Estimates, from a fitted model

For each compound: ML-estimated Debye temperature θ_D [K]; ML-estimated Young's modulus [GPa]; ML-estimated fusion temperature [kelvin]; ML-estimated bulk modulus [GPa]
NbSe1.89Te0.11, 219 69 1500 49.5
Rb$_{2}$Ga$_{3}$S$_{6}$, 218 33.8 1100 23.4
Mo$_{0.94}$Al$_{0.06}$, 448 309 2500 261
Mn$_{2.15}$Ir$_{4.85}$Rh$_{0.15}$B$_{2}$, 304 270 1800 264
FeMg3Mn9Si5, 507 188 1400 121
AsGa$_{4}$Ni, 305 111 720 84
EuGa$_{3.6}$Al$_{0.4}$, 266 81 1000 55
NbTaCrV, 310 151 2000 199
SmY$_{2}$SiSn$_{2}$Pt$_{5}$, 236 131 1700 139
CeSi$_{2}$CW$_{2}$, 358 261 2200 184
RbBi(IO3)4, 206 42.5 800 31.9
Sm2Cd2Os9Pd3, 254 194 1900 207
LaAl$_{2}$Ag, 304 99 1400 72
YbMn$_{2}$, 260 97 1300 67
CaAl$_{2}$Sb, 309 71 1300 49.5
Sr2CuSe0.6W0.4O6, 382 130 1600 116
KBeP, 440 73 1400 40.2
C$_{3}$Cr$_{2}$Ho$_{1.7}$Y$_{0.3}$, 428 200 2000 158
orthorhombic Sm$_{3}$Ag$_{4}$Ga$_{4}$ (space group Immm), 270 110 1300 80
Li$_{0.3}$Ta$_{0.95}$Nb$_{0.05}$S$_{2}$, 262 100 1600 75
Dy3NiCu3As8, 263 107 1300 93
Sr2CuReO6, 324 105 1700 133
tetragonal SrNiSn$_{2.97}$Sb$_{0.03}$ (space group I4mm), 228 69 1100 63
LiIn$_{6}$HSe$_{10}$, 184 37.0 1000 28.7
Y$_{0.95}$Er$_{0.05}$Fe$_{2}$, 330 114 1500 102
PrAl3C3, 649 265 2100 152
LaAg$_{0.2}$Te$_{2}$Cu$_{0.2}$, 204 64 1500 49.6
CdNi$_{3}$Au, 283 153 1300 154
Na$_{2}$Zr, 195 18.4 770 16.7
ZrGa2Pd5, 277 148 1500 156
RbPSe$_{2}$, 146 19.7 710 14.8
CsCo$_{2}$As$_{2}$, 247 77 1300 46.6